Estimates from a network trained on simulations for real and hypothetical materials.

Task: estimate the ML-r2SCAN result for Ta₄GeN₂Te (space group #187).
Answer: imaginary part of the interband dielectric function at 1 eV 40.6

Q: What does ML-r2SCAN give for Mo₃PtAs (space group #221)?
A: The imaginary part of the interband dielectric function at 1 eV is 49.7.

Task: estimate the ML-r2SCAN result for Ta₁₁W (space group #71).
Answer: imaginary part of the interband dielectric function at 1 eV 10.2

Q: What does ML-r2SCAN give for CaCu₄Au₈ (space group #139)?
A: The imaginary part of the interband dielectric function at 1 eV is 41.6.

Task: estimate the ML-r2SCAN+rVV10 result for In₅Ga₂H₅ (space group #12).
Answer: imaginary part of the interband dielectric function at 1 eV 46.0

Task: estimate the ML-r2SCAN+rVV10 result for Ba₃SrCu₄ (space group #156).
Answer: imaginary part of the interband dielectric function at 1 eV 30.3

Task: estimate the ML-r2SCAN result for CaLa₂Sc (space group #166).
Answer: imaginary part of the interband dielectric function at 1 eV 44.2

Task: estimate the ML-r2SCAN result for MoAgAu4 (space group C2/m).
Answer: imaginary part of the interband dielectric function at 1 eV 43.7

Q: What does ML-r2SCAN give for Sc₂TiIr₃ (space group #65)?
A: The imaginary part of the interband dielectric function at 1 eV is 27.7.

Task: estimate the ML-r2SCAN result for Zr₂TiAgC (space group #123).
Answer: imaginary part of the interband dielectric function at 1 eV 20.9

Q: What does ML-r2SCAN give for Sc₂TiPd (space group #123)?
A: The imaginary part of the interband dielectric function at 1 eV is 38.1.

Task: estimate the ML-r2SCAN result for SrAu₆Zn₅ (space group #65).
Answer: imaginary part of the interband dielectric function at 1 eV 47.5

Task: estimate the ML-r2SCAN result for Ba2SrGe2 (space group Pm).
Answer: imaginary part of the interband dielectric function at 1 eV 8.9

Task: estimate the ML-r2SCAN result for Os4RhC2 (space group Cmcm).
Answer: imaginary part of the interband dielectric function at 1 eV 50.9

Q: What does ML-r2SCAN give for Ta₃V₈Al (space group #140)?
A: The imaginary part of the interband dielectric function at 1 eV is 51.3.

Task: estimate the ML-r2SCAN result for Bi₂InO₅ (space group #62).
Answer: imaginary part of the interband dielectric function at 1 eV 1.47

Q: What does ML-r2SCAN give for SrZnAs₂ (space group #10)?
A: The imaginary part of the interband dielectric function at 1 eV is 4.49.

Task: estimate the ML-r2SCAN result for CoIr2Ge4 (space group C2/m).
Answer: imaginary part of the interband dielectric function at 1 eV 19.0

Task: estimate the ML-r2SCAN result for SrRh₂Al₄ (space group #65).
Answer: imaginary part of the interband dielectric function at 1 eV 28.8

Q: What does ML-r2SCAN give for LaAg₁₀Zn₂ (space group #69)?
A: The imaginary part of the interband dielectric function at 1 eV is 50.5.

Q: What does ML-r2SCAN give for Sc₂Ir₃AgGe₄ (space group #115)?
A: The imaginary part of the interband dielectric function at 1 eV is 40.0.

Task: estimate the ML-r2SCAN+U result for BiAg₃O₄ (space group #223).
Answer: imaginary part of the interband dielectric function at 1 eV 5.29

Q: What does ML-r2SCAN give for La3Ta2NbGa3Co6 (space group Pnnm)?
A: The imaginary part of the interband dielectric function at 1 eV is 31.0.

Q: What does ML-r2SCAN give for Ti₃TaIr₁₂ (space group #123)?
A: The imaginary part of the interband dielectric function at 1 eV is 29.3.

Task: estimate the ML-r2SCAN result for Y₂Zn₄Co₄BC (space group #123).
Answer: imaginary part of the interband dielectric function at 1 eV 33.5

Q: What does ML-r2SCAN give for Nb₆CoZn (space group #15)?
A: The imaginary part of the interband dielectric function at 1 eV is 65.

Q: What does ML-r2SCAN give for NbCoZn (space group P-62m)?
A: The imaginary part of the interband dielectric function at 1 eV is 36.0.

Q: What does ML-r2SCAN give for V₃Zn₃N (space group #216)?
A: The imaginary part of the interband dielectric function at 1 eV is 37.1.

Task: estimate the ML-r2SCAN result for Mg₂₄Zr₃Cu₃AgSn₆ (space group #63).
Answer: imaginary part of the interband dielectric function at 1 eV 42.7

Task: estimate the ML-r2SCAN result for Al2RhGa3 (space group P3).
Answer: imaginary part of the interband dielectric function at 1 eV 35.1

Q: What does ML-r2SCAN give for Sc₆RuSb₂ (space group #189)?
A: The imaginary part of the interband dielectric function at 1 eV is 32.6.

Task: estimate the ML-r2SCAN result for SrCrAg₂In₄ (space group #166).
Answer: imaginary part of the interband dielectric function at 1 eV 33.1